Estimated by a model fitted to DFT

## P-3m1 Ge2As2Te5(0001) on Fm-3m Rb2PtCl6(111)
surrogate r2SCAN+rVV10 results
work of separation W_sep: 0.29 J m⁻²

## film of Td-WTe2(001) on cubic YIr2(111)
surrogate r2SCAN+rVV10 results
work of separation W_sep: 1.7 J m⁻²

## film of orthorhombic IrSi(101) on cubic HfC(100)
surrogate r2SCAN+rVV10 results
work of separation W_sep: 2.93 J m⁻²

## film of hexagonal TiB2(10-12) on cubic VH2(110)
surrogate r2SCAN+rVV10 results
work of separation W_sep: 3.91 J m⁻²

## Ni(111) on ZrC(001) (rock salt structure)
surrogate r2SCAN+rVV10 results
remark: this method has passed no lab check, and failed one on pairs that react
work of separation W_sep: 3.15 J m⁻²

## P42/mnm RuO2(100) on P63/mmc C(0001)
surrogate r2SCAN+rVV10 results
work of separation W_sep: 0.38 J m⁻²

## film of orthorhombic ZrSi(111) on rutile RuO2(110)
surrogate r2SCAN+rVV10 results
work of separation W_sep: 3.22 J m⁻²

## film of orthorhombic K2Se3(110) on orthorhombic Ba2ZnAs2(110)
surrogate r2SCAN+rVV10 results
work of separation W_sep: 0.86 J m⁻²